| Crystal | Space group | Method | Electronic density of states at the Fermi level N(EF) [per eV per atom] |
|---|---|---|---|
| tetragonal ordered Zr1.5Ti0.5Rh | No. 99 | ML-DFT-r2SCAN | 0.7 |